Estimates from a network trained on simulations

formula & method & n-type Schottky barrier [eV] \\
\hline
film of Pt3Sn (111) on fluorite-structured SrF2 (111) & ML-r2SCAN+rVV10 with HSE06 band edges & 4.1 \\
Re(0001) on LaOCl(001) (matlockite structure) & ML-r2SCAN+rVV10 with HSE06 band edges & 1.7 \\
film of Ni (001) on TiO2-terminated cubic perovskite-structured SrTiO3 (001) & ML-r2SCAN+rVV10 with HSE06 band edges & 0.4 \\
film of Pd (111) on monazite-structured LaPO4 (010) & ML-r2SCAN+rVV10 with HSE06 band edges & 4.3 \\
film of Ru (0001) on orthorhombic perovskite-structured SrSnO3 (001) & ML-r2SCAN+rVV10 with HSE06 band edges & 0.3 \\
film of TiN (001) on matlockite-structured LaOBr (001) & ML-r2SCAN+rVV10 with HSE06 band edges & 0.5 \\
film of In (101) on BaO-terminated cubic perovskite-structured BaSnO3 (001) & ML-r2SCAN+rVV10 with HSE06 band edges & -0.5 \\
film of Al (111) on GeO2 (110) (rutile type) & ML-r2SCAN+rVV10 with HSE06 band edges & 0.4 \\
film of Cd (0001) on thortveitite-structured Y2Si2O7 (110) & ML-r2SCAN+rVV10 with HSE06 band edges & 2.4 \\
film of Ga (010) on fluorite-structured CaF2 (111) & ML-r2SCAN+rVV10 with HSE06 band edges & 3.9 \\
film of Al (111) on lithium niobate-structured LiTaO3 (11−20) & ML-r2SCAN+rVV10 with HSE06 band edges & 0.8 \\
film of Ir (111) on Sr-terminated orthorhombic perovskite-structured SrHfO3 (101) & ML-r2SCAN+rVV10 with HSE06 band edges & 3.1 \\
film of Ir (111) on matlockite-structured BiOCl (001) & ML-r2SCAN+rVV10 with HSE06 band edges & 0.4 \\
film of Zn (0001) on rock salt-structured SrO (001) & ML-r2SCAN+rVV10 with HSE06 band edges & 2.2 \\
film of Pt (001) on C (111) (diamond type) & ML-r2SCAN+rVV10 with HSE06 band edges & 4.0 \\
Ga(010) on Al2SiO5(101) (andalusite structure) & ML-r2SCAN+rVV10 with HSE06 band edges & 2.8 \\
film of Cr (110) on Ca-terminated orthorhombic perovskite-structured CaZrO3 (010) & ML-r2SCAN+rVV10 with HSE06 band edges & 1.3 \\
film of Ta (110) on SiC (11−20) (4H type) & ML-r2SCAN+rVV10 with HSE06 band edges & 1.3 \\
film of Zn (0001) on matlockite-structured LaOBr (001) & ML-r2SCAN+rVV10 with HSE06 band edges & 1.5 \\
film of W (110) on matlockite-structured LaOBr (001) & ML-r2SCAN+rVV10 with HSE06 band edges & 1.4 \\
film of Os (0001) on zircon-structured ScPO4 (100) & ML-r2SCAN+rVV10 with HSE06 band edges & 2.4 \\
film of Mg (0001) on Sr-terminated orthorhombic perovskite-structured SrZrO3 (101) & ML-r2SCAN+rVV10 with HSE06 band edges & 1.1 \\
film of AgMg (110) on rutile-structured SnO2 (110) & ML-r2SCAN+rVV10 with HSE06 band edges & -0.4 \\
film of Pt (001) on scheelite-structured LiYF4 (101) & ML-r2SCAN+rVV10 with HSE06 band edges & 5.2 \\
film of Au (001) on scheelite-structured BaWO4 (101) & ML-r2SCAN+rVV10 with HSE06 band edges & 3.6 \\
Tl(0001) on BaSO4(001) (baryte structure) & ML-r2SCAN+rVV10 with HSE06 band edges & 3.6 \\
film of CuAu (101) on rhombohedral perovskite-structured LaAlO3 (11−20) & ML-r2SCAN+rVV10 with HSE06 band edges & 1.8 \\
CuAu(101) on Hf-ended SrHfO3(101) (orthorhombic perovskite structure) & ML-r2SCAN+rVV10 with HSE06 band edges & 2.9 \\
film of La (111) on matlockite-structured LaOCl (001) & ML-r2SCAN+rVV10 with HSE06 band edges & 0.8 \\
film of Na (110) on orthorhombic perovskite-structured LaScO3 (001) & ML-r2SCAN+rVV10 with HSE06 band edges & 1.5 \\
film of Ni (001) on rhombohedral perovskite-structured LaAlO3 (10−14) & ML-r2SCAN+rVV10 with HSE06 band edges & 1.6 \\
Rh(111) on SrF2(110) (fluorite structure) & ML-r2SCAN+rVV10 with HSE06 band edges & 4.4 \\